formula & method & remark & φBn [eV] \\
\hline
Pm-3m VTc(110) on top of P-4m2 InGaAs2(112) [zincblende (110)] & ML-r2SCAN+rVV10 with HSE06 band edges & this method failed a lab check & -0.20 \\
Pbcn W2C(101) on top of Pnna BiNbO4(010) & ML-r2SCAN+rVV10 with HSE06 band edges & this method failed a lab check & 1.03 \\
Fd-3m TiW(110) [bcc (110)] on top of P42/mnm GeO2(100) & ML-r2SCAN+rVV10 with HSE06 band edges & this method failed a lab check & -0.16 \\
Pnnm CuSe2(010) on top of P-31m BaSb2O6(10-11) & ML-r2SCAN+rVV10 with HSE06 band edges & this method failed a lab check & 1.64 \\
Fd-3m TiW(110) [bcc (110)] on top of F-43m BeS(111)B & ML-r2SCAN+rVV10 with HSE06 band edges & this method failed a lab check & 1.39 \\
Fm-3m Pb(100) on top of C2/m Lu2Si2O7(110) & ML-r2SCAN+rVV10 with HSE06 band edges & this method failed a lab check & 2.21 \\
I4/mcm W5Si3(100) on top of P63mc ZnO(10-10) & ML-r2SCAN+rVV10 with HSE06 band edges & this method failed a lab check & -0.04 \\
Cmcm ZrSi2(010) on top of Pmn21 Cu3PSe4(110) & ML-r2SCAN+rVV10 with HSE06 band edges & this method failed a lab check & 0.54 \\
P63/mmc Cr2AlC(0001) on top of R-3m Sr2NI(10-14) & ML-r2SCAN+rVV10 with HSE06 band edges & this method failed a lab check & 0.85 \\
Fm-3m PtIn2(110) on F-43m InP(110) & ML-r2SCAN+rVV10 with HSE06 band edges & this method failed a lab check & 0.40 \\
Fm-3m ZrB12(110) on top of F-43m TiCoSb(110) & ML-r2SCAN+rVV10 with HSE06 band edges & this method failed a lab check & 0.57 \\
I4/m Hf5Te4(100) on top of P63/mmc WSe2(0001) & ML-r2SCAN+rVV10 with HSE06 band edges & this method failed a lab check & 0.36 \\
Fm-3m NbN(100) on top of I4/mmm Ba2ZrO4(001), lattice match 2 & ML-r2SCAN+rVV10 with HSE06 band edges & this method failed a lab check & 0.55 \\
Fm-3m YP(100) on top of Pa-3 RuSe2(100) & ML-r2SCAN+rVV10 with HSE06 band edges & this method failed a lab check & 0.02 \\
Cmcm TiSi2(010) on top of P-42m AgIn5Se8(001) & ML-r2SCAN+rVV10 with HSE06 band edges & this method failed a lab check & 0.22 \\
I4/mcm W5Si3(101) on top of Cm B4C(010) & ML-r2SCAN+rVV10 with HSE06 band edges & this method failed a lab check & 2.24 \\
Fm-3m Au(111) on top of P21/m V2O5(001) & ML-r2SCAN+rVV10 with HSE06 band edges & this method failed a lab check & 0.35 \\
Pm-3m PrMg(110) on top of I-42m Zr3GeO8(001), lattice match 2 & ML-r2SCAN+rVV10 with HSE06 band edges & this method failed a lab check; 4f levels left out & 1.02 \\
Fm-3m Au(100) on top of I41/amd ScVO4(110) & ML-r2SCAN+rVV10 with HSE06 band edges & this method failed a lab check & 0.36 \\
I41md NbP(001) on top of Fm-3m LaP(100) & ML-r2SCAN+rVV10 with HSE06 band edges & this method failed a lab check & -0.37 \\
Ibam V6Si5(010) on Fm-3m ZrO2(111) & ML-r2SCAN+rVV10 with HSE06 band edges & this method failed a lab check & 1.23 \\
Pm-3m TmTl(110) on top of Pnma GdGaO3(110) & ML-r2SCAN+rVV10 with HSE06 band edges & this method failed a lab check; 4f levels left out & 1.65 \\
P6/mmm BaAg5(11-21) on top of P-1 Mg2V2O7(001) & ML-r2SCAN+rVV10 with HSE06 band edges & this method failed a lab check & 0.37 \\
P4/mmm MnPt(110) on top of Fm-3m AgBr(100) & ML-r2SCAN+rVV10 with HSE06 band edges & this method failed a lab check & 0.83 \\
Pnma Ir3Si4(100) on Cmcm BaPdS2(010) & ML-r2SCAN+rVV10 with HSE06 band edges & this method failed a lab check & 0.03 \\
Pnma PtGe(001) on top of Pnma ThSe2(001) & ML-r2SCAN+rVV10 with HSE06 band edges & this method failed a lab check & 0.34 \\
Fm-3m NbN(100) on top of P-3m1 BaMg2As2(0001) & ML-r2SCAN+rVV10 with HSE06 band edges & this method failed a lab check & 0.33 \\
P63/mmc Ti2InN(0001) on P-3m1 ZrSe2(0001) & ML-r2SCAN+rVV10 with HSE06 band edges & this method failed a lab check & 0.08 \\
Fm-3m ThGe(100) on top of P-3m1 Ge2As2Te5(0001) & ML-r2SCAN+rVV10 with HSE06 band edges & this method failed a lab check & 0.05 \\
Fm-3m NiSi2(111) on top of P-3m1 La2O3(0001) & ML-r2SCAN+rVV10 with HSE06 band edges & this method failed a lab check & 1.60 \\
P4/mbm V3B2(100) on top of C2/c CaAl4O7(11-1) & ML-r2SCAN+rVV10 with HSE06 band edges & this method failed a lab check & 1.39 \\
P63/mmc Ti2AlN(0001) on top of Pa-3 FeS2(100) & ML-r2SCAN+rVV10 with HSE06 band edges & this method failed a lab check & 0.38 \\